Calculated results with some random noise added

compound; case; theory; remark; result
baddeleyite-type HfO2; single Cu interstitial and Zr occupying one Hf site side by side; approximate HSE06; -; transition level above valence band (+2/+1) 2.52 eV
monoclinic ZrO2; Sr on Zr's site; approximate HSE06; the host may rearrange around Sr_Zr(0); ε(0/-2) referenced to the valence band edge 1.91 eV
α-Al2O3; N_O-N_O complex; approximate HSE06; -; +1/0 level, VBM-referenced 2.34 eV
Hf0.5Zr0.5O2 in hafnia's polar orthorhombic form, with Hf and Zr in alternate (001) planes; complex of Sr substituting for Hf and W in place of one Hf atom; approximate HSE06; -; transition level above valence band (-2/-3) 4.62 eV